Machine-learning estimates, not calculations

{"compound": "film of cubic ScPt3(110) on orthorhombic Sr2PdO3(001)", "method": "estimated r²SCAN+rVV10", "remark": "this method failed a lab check: work of separation", "interface separation energy [J m-2]": 1.75}